Estimates from a network trained on simulations for materials that may not exist.

When TlSeF6 in R-3m is calculated with ML-r2SCAN shifted to the HSE06 gap, the efficiency of an ideal solar cell 0.5 μm thick by direct absorption is 1.1 %.
We ran ML-r2SCAN+rVV10 on MgSb2F8 in C2/m and found that its predicted gap slope with log volume is 0.64 eV.
We ran ML-r2SCAN+rVV10 on Ta-terminated CuAl2-type Ta2B(001) with a Bi(0001) overlayer and found that its spacing is 2.40 Å.
When Ba2Cu(AsO4)2 in C2/m (T = 300 K) is calculated with ML-DFT-r2SCAN, the median speed (heat carriers) is 2.20 km/s.
We ran ML-r2SCAN+rVV10 on the B3 BeTe(110)/cubic Mg2Ge(111) interface and found that its interface dipole is 0.69 eV.
We ran ML-DFT-r2SCAN on PtYO2 in R-3m and found that its elastic constant (C33) is 341 GPa.
We ran ML-DFT-r2SCAN on KPdBi in P21/m and found that its volume is 30.2 Å³/atom.
We ran ML-r2SCAN+U shifted to the HSE06 gap on BaCu(PO4)F in P212121 and found that its efficiency of an ideal solar cell 0.5 μm thick by direct absorption is 0.0 %.